# Output of a DFT surrogate for materials that may not exist (not first-principles results)

V4Ba6AsPO18 [P-3m1] (at 300 K) was studied in ML-r²SCAN+U, where its 50% thermal conductivity accumulation frequency equals 47.8 cm⁻¹.
Within ML-r2SCAN meta-GGA, TaLaNaCsO5 [P4/nmm] (at 300 K) is found to have a 50% thermal conductivity accumulation frequency of 44.8 cm⁻¹.
Within ML-r2SCAN meta-GGA, LiBa3RuO6 [R-3c] (at 300 K) is found to have a 50% thermal conductivity accumulation frequency of 46.1 cm⁻¹.
Within ML-r2SCAN meta-GGA, AlMgON [Pca21] (at 300 K) is found to have a 50% thermal conductivity accumulation frequency of 126 cm⁻¹.
RhYZnO4 [Imma] (at 300 K) was studied in ML-r2SCAN meta-GGA, where its 50% thermal conductivity accumulation frequency equals 60.3 cm⁻¹.
Within ML-r2SCAN meta-GGA, C5H4 [P1] (at 300 K) is found to have a 50% thermal conductivity accumulation frequency of 62.6 cm⁻¹.
K8Sb2Te [Immm] (at 300 K) was studied in ML-r²SCAN+rVV10, where its 50% thermal conductivity accumulation frequency equals 27.7 cm⁻¹.
Within ML-r2SCAN meta-GGA, Cu2Y6SrGeSe13 [P21] (at 300 K) is found to have a 50% thermal conductivity accumulation frequency of 28.9 cm⁻¹.